Values estimated by a neural network for known or invented materials (not calculations)

According to ML-r2SCAN, Sm6Mg2Se5O12 in P-3m1 (at 300 K) has a frequency below which heat is carried (90%) of 171 cm-1.
According to ML-r2SCAN, Ba2HfS3F2 in Pnma (evaluated at temperature T = 300 K) has a frequency below which heat is carried (90%) of 115 cm-1.
At the ML-r2SCAN level, LiNb2O5 in P-1 (at 300 K) shows a frequency below which heat is carried (90%) of 203 cm-1.
According to ML-r²SCAN+U, the manganese molybdenum oxide MnMoO4 in P2_1/c (evaluated at temperature T = 300 K) has a frequency below which heat is carried (90%) of 220 cm-1.
According to ML-r²SCAN+U, MnZn2Ni2F15 in C2 (at 300 K) has a frequency below which heat is carried (90%) of 149 cm-1.
According to ML-r²SCAN+rVV10, Be2Cd6S7O in P-1 (evaluated at temperature T = 300 K) has a frequency below which heat is carried (90%) of 73.3 cm-1.
At the ML-r²SCAN+U level, MnGeO4 in P2_1/c (evaluated at temperature T = 300 K) shows a frequency below which heat is carried (90%) of 270 cm-1.
According to ML-r2SCAN, Zn2SeS in P-4m2 (evaluated at temperature T = 300 K) has a frequency below which heat is carried (90%) of 90 cm-1.
According to ML-r2SCAN, the copper niobium palladium antimonide CuNbPd2Sb2 in I-42d (evaluated at temperature T = 300 K) has a frequency below which heat is carried (90%) of 106 cm-1.
At the ML-r2SCAN level, the potassium vanadium nitride K7VN4 in P4_2/nmc (evaluated at temperature T = 300 K) shows a frequency below which heat is carried (90%) of 150 cm-1.
At the ML-r2SCAN level, Bi6O7Cl3F in Pnma (evaluated at temperature T = 300 K) shows a frequency below which heat is carried (90%) of 253 cm-1.
According to ML-r2SCAN, B2AsPS6 in R3 (evaluated at temperature T = 300 K) has a frequency below which heat is carried (90%) of 160 cm-1.
According to ML-r²SCAN+rVV10, Ga2Se2S in Cmc21 (at 300 K) has a frequency below which heat is carried (90%) of 87 cm-1.
According to ML-r2SCAN, Ca2P6O17 in P21 (at 300 K) has a frequency below which heat is carried (90%) of 383 cm-1.
According to ML-r²SCAN+rVV10, Sr2In2SnS7 in P21/m (at 300 K) has a frequency below which heat is carried (90%) of 110 cm-1.
At the ML-r2SCAN level, triclinic RbNbO3 (evaluated at temperature T = 300 K) shows a frequency below which heat is carried (90%) of 603 cm-1.
At the ML-r²SCAN+rVV10 level, the potassium lanthanum hafnium sulfide K3La3HfS8 in R-3m (evaluated at temperature T = 300 K) shows a frequency below which heat is carried (90%) of 110 cm-1.
According to ML-r²SCAN+U, BaMnV2O8 in C2/m (at 300 K) has a frequency below which heat is carried (90%) of 387 cm-1.
At the ML-r²SCAN+rVV10 level, HgSb2S4 in C2/m (evaluated at temperature T = 300 K) shows a frequency below which heat is carried (90%) of 113 cm-1.
At the ML-r2SCAN level, the hafnium magnesium oxide HfMg2O4 in P3c1 (evaluated at temperature T = 300 K) shows a frequency below which heat is carried (90%) of 184 cm-1.
According to ML-r²SCAN+rVV10, BeCdS2 in P-4m2 (at 300 K) has a frequency below which heat is carried (90%) of 170 cm-1.
According to ML-r2SCAN, the magnesium mercury tin selenide Mg3HgSn2Se8 in C2/m (evaluated at temperature T = 300 K) has a frequency below which heat is carried (90%) of 101 cm-1.
At the ML-r2SCAN level, K5Y4Si4O16F in I-4 (evaluated at temperature T = 300 K) shows a frequency below which heat is carried (90%) of 173 cm-1.
At the ML-r2SCAN level, LuF3 in P63/m (at 300 K) shows a frequency below which heat is carried (90%) of 162 cm-1.